Rough figures, taken from calculations and perturbed at random

With approximate HSE06, we obtain for Y substituting for Hf immediately neighbouring the Li interstitial in monoclinic HfO2 (remark: some electrons of Y_Hf–Li_i(-2) may be the host's own) a 0/-2 level relative to the VBM of 5.89 eV.